# Estimates from a network trained on simulations for materials that may not exist

When BiAl0.25Sc0.75O3/Y0.5Bi0.5ScO3 on SrTiO3(001) is calculated with an ML model of a dielectric-dependent hybrid with spin–orbit coupling (remark: this method failed a lab check), the Ec(Y0.5Bi0.5ScO3) - Ec(BiAl0.25Sc0.75O3) is 0.88 eV. When BaTiO3/Ba0.5Pb0.5Zr0.75Ge0.25O3 on Ba0.5Pb0.5TiO3(001) is calculated with an ML model of a dielectric-dependent hybrid with spin–orbit coupling (remark: this method failed a lab check), the Ec(Ba0.5Pb0.5Zr0.75Ge0.25O3) - Ec(BaTiO3) is 1.49 eV. We ran an ML model of a dielectric-dependent hybrid with spin–orbit coupling on KTaxSb1−xO3 (x = 0.5)/LaGaO3 on KTaO3(001) (remark: this method failed a lab check) and found that its Ec(LaGaO3) - Ec(KTa0.5Sb0.5O3) is 0.94 eV. When PbTiO3/BaxSr1−xTiO3 (x = 0.5) on KTaO3(001) is calculated with an ML model of a dielectric-dependent hybrid with spin–orbit coupling (remark: this method failed a lab check), the Ec(Ba0.5Sr0.5TiO3) - Ec(PbTiO3) is 0.03 eV. We ran an ML model of a dielectric-dependent hybrid with spin–orbit coupling on LaAlxY1−xO3 (x = 0.75)/CaTiO3 on Ba0.5Sr0.5TiO3(001) (remark: this method failed a lab check) and found that its Ec(CaTiO3) - Ec(LaAl0.75Y0.25O3) is -2.41 eV. We ran an ML model of a dielectric-dependent hybrid with spin–orbit coupling on KxAg1−xSbO3 (x = 0.5)/KNbO3 on AgNbO3(001) (remark: this method failed a lab check) and found that its Ec(KNbO3) - Ec(K0.5Ag0.5SbO3) is 1.39 eV. When β-(InxGa1−x)2O3 (x = 0.125)/β-(AlxGa1−x)2O3 (x = 0.375) on β-AlGaO3(−201) is calculated with an ML model of a dielectric-dependent hybrid with spin–orbit coupling (remark: this method failed a lab check), the Ec(β-Al0.75Ga1.25O3) - Ec(β-In0.25Ga1.75O3) is 0.73 eV. We ran an ML model of a dielectric-dependent hybrid with spin–orbit coupling on β-(AlxGa1−x)2O3 (x = 0.25)/β-AlxIn1−xGaO3 (x = 0.75) on β-Al0.75Ga1.25O3(001) (remark: this method failed a lab check) and found that its Ec(β-Al0.75In0.25GaO3) - Ec(β-Al0.5Ga1.5O3) is 0.00 eV. We ran an ML model of a dielectric-dependent hybrid with spin–orbit coupling on Ba0.5Sr0.5Zr0.5Hf0.5O3/LaAlxIn1−xO3 (x = 0.5) on BaSn0.5Ge0.5O3(001) (remark: this method failed a lab check) and found that its Ec(LaAl0.5In0.5O3) - Ec(Ba0.5Sr0.5Zr0.5Hf0.5O3) is 0.86 eV. When LaGaxLu1−xO3 (x = 0.75)/PbHfxTi1−xO3 (x = 0.25) on La0.5Y0.5Ga0.75In0.25O3(001) is calculated with an ML model of a dielectric-dependent hybrid with spin–orbit coupling (remark: this method failed a lab check), the Ec(PbHf0.25Ti0.75O3) - Ec(LaGa0.75Lu0.25O3) is -2.80 eV. We ran an ML model of a dielectric-dependent hybrid with spin–orbit coupling on La0.5Y0.5Ga0.25Sc0.75O3/BaTiO3 on PbSn0.75Ti0.25O3(001) (remark: this method failed a lab check) and found that its Ec(BaTiO3) - Ec(La0.5Y0.5Ga0.25Sc0.75O3) is -2.96 eV. We ran an ML model of a dielectric-dependent hybrid with spin–orbit coupling on SrSnO3/KNbxSb1−xO3 (x = 0.5) on AgNbO3(001) (remark: this method failed a lab check) and found that its Ec(KNb0.5Sb0.5O3) - Ec(SrSnO3) is 0.30 eV. We ran an ML model of a dielectric-dependent hybrid with spin–orbit coupling on β-Al0.25In0.25Ga1.5O3/β-(InxGa1−x)2O3 (x = 0.125) on β-Al0.75In0.25GaO3(010) (remark: this method failed a lab check) and found that its Ec(β-In0.25Ga1.75O3) - Ec(β-Al0.25In0.25Ga1.5O3) is -0.23 eV. When BaHf0.25Sn0.75O3/La0.5Bi0.5YO3 on BiIn0.75Lu0.25O3(001) is calculated with an ML model of a dielectric-dependent hybrid with spin–orbit coupling (remark: this method failed a lab check), the Ec(La0.5Bi0.5YO3) - Ec(BaHf0.25Sn0.75O3) is 1.05 eV. When KNbxSb1−xO3 (x = 0.25)/BaxPb1−xTiO3 (x = 0.5) on SrHf0.75Sn0.25O3(001) is calculated with an ML model of a dielectric-dependent hybrid with spin–orbit coupling (remark: this method failed a lab check), the Ec(Ba0.5Pb0.5TiO3) - Ec(KNb0.25Sb0.75O3) is 1.02 eV. We ran an ML model of a dielectric-dependent hybrid with spin–orbit coupling on β-Al0.25In0.5Ga1.25O3/β-(InxGa1−x)2O3 (x = 0.125) on β-Al0.25Ga1.75O3(001) (remark: this method failed a lab check) and found that its Ec(β-In0.25Ga1.75O3) - Ec(β-Al0.25In0.5Ga1.25O3) is 0.05 eV. When CaZrxTi1−xO3 (x = 0.75)/BaxSr1−xTiO3 (x = 0.5) on PbTiO3(001) is calculated with an ML model of a dielectric-dependent hybrid with spin–orbit coupling (remark: this method failed a lab check), the Ec(Ba0.5Sr0.5TiO3) - Ec(CaZr0.75Ti0.25O3) is -1.11 eV. When Sr0.5Ca0.5Zr0.5Ti0.5O3/CaZrO3 on KTaO3(001) is calculated with an ML model of a dielectric-dependent hybrid with spin–orbit coupling (remark: this method failed a lab check), the Ec(CaZrO3) - Ec(Sr0.5Ca0.5Zr0.5Ti0.5O3) is 1.30 eV. We ran an ML model of a dielectric-dependent hybrid with spin–orbit coupling on KTa0.75Nb0.25O3/Ba0.5Pb0.5Hf0.5Ti0.5O3 on BaTiO3(001) (remark: this method failed a lab check) and found that its Ec(Ba0.5Pb0.5Hf0.5Ti0.5O3) - Ec(KTa0.75Nb0.25O3) is 0.81 eV. We ran an ML model of a dielectric-dependent hybrid with spin–orbit coupling on β-(AlxGa1−x)2O3 (x = 0.75)/β-Al0.5In0.25Ga1.25O3 on β-Ga2O3(010) (remark: this method failed a lab check) and found that its Ec(β-Al0.5In0.25Ga1.25O3) - Ec(β-Al1.5Ga0.5O3) is -1.23 eV. We ran an ML model of a dielectric-dependent hybrid with spin–orbit coupling on LaxBi1−xScO3 (x = 0.5)/K0.5Na0.5Ta0.25Nb0.75O3 on SrHf0.5Sn0.5O3(001) (remark: this method failed a lab check) and found that its Ec(K0.5Na0.5Ta0.25Nb0.75O3) - Ec(La0.5Bi0.5ScO3) is -1.43 eV. When PbZrO3/Ba0.5Ca0.5SnO3 on Sr0.5Pb0.5Zr0.5Sn0.5O3(001) is calculated with an ML model of a dielectric-dependent hybrid with spin–orbit coupling (remark: this method failed a lab check), the Ec(Ba0.5Ca0.5SnO3) - Ec(PbZrO3) is -1.19 eV. When β-(AlxGa1−x)2O3 (x = 0.25)/β-(AlxIn1−x)2O3 (x = 0.75) on β-AlIn0.5Ga0.5O3(−201) is calculated with an ML model of a dielectric-dependent hybrid with spin–orbit coupling (remark: this method failed a lab check), the Ec(β-Al1.5In0.5O3) - Ec(β-Al0.5Ga1.5O3) is 0.71 eV. We ran an ML model of a dielectric-dependent hybrid with spin–orbit coupling on LaxY1−xScO3 (x = 0.5)/BaxCa1−xTiO3 (x = 0.5) on Ba0.5Pb0.5Sn0.5Ti0.5O3(001) (remark: this method failed a lab check) and found that its Ec(Ba0.5Ca0.5TiO3) - Ec(La0.5Y0.5ScO3) is -2.75 eV.